Approximate values: calculated results with some random noise added.

At the approximate r²SCAN level, the 3D migration barrier for diffusion of Al-site Mg via Al vacancies in AlAs (net charge -4) (remark: The guest and the vacancy have formal charges of one sign, so they may repel, and be kept together only by the definition; In r2SCAN a form with the empty site further from the guest, or the host further rearranged, lies up to 0.3 eV below the lowest compact form; The r2SCAN search in 216 sites also met a path whose top is at only about 1.5 eV) is 1.95 eV.
Question: For Au diffusing interstitially in Si (singly positive), what is the 3D migration barrier in approximate HSE? Answer: about 0.12 eV.
With approximate r²SCAN, the migration barrier Em in the [0 0 1] direction for diffusion of Hf-site Ta via Hf vacancies in HfO2 (P21/c, monoclinic, triply negative) is about 3.29 eV.
The approximate r²SCAN prediction for the 3D migration barrier of P migration by the interstitial mechanism in GaSb (F-43m, zinc-blende, charge -1) (remark: The final single points moved r2SCAN's barrier by +0.25 eV, so it depends on the k-points, or on which electronic state a run finds) is about 0.93 eV.
For the 3D migration barrier of N diffusing interstitially in ZnSe (net charge 0, unpaired electrons: 1), approximate r²SCAN yields 1.1 eV.
What does approximate r²SCAN give for the 3D migration barrier of W diffusing interstitially in GaAs (net charge 0) (remark: At the highest saddle the closed shell isn't the lowest electronic state; If the spin changes on the way, to 2 unpaired electrons, the barrier in r2SCAN in the smaller cell could be as low as 1.54 eV)? about 1.7 eV.
